Compound	Symmetry	Method	Remark	Result
Y₂Au₃RhGe₄	P4̄m2, No. 115	ML-r²SCAN	-	density of states at the Fermi level 0.461 per eV per atom
WNiPt	P21/m	ML-r²SCAN	-	reflectivity at 550 nm 58.5 %
LaYCu2Ge4	Amm2	ML-r²SCAN	-	D_calc 6.94 g cm⁻³
amorphous B47N42Zr11 at 3.114 g/cm³	-	ML-r2SCAN+rVV10	a learned potential made the glass	bond length (mean) 1.689 angstrom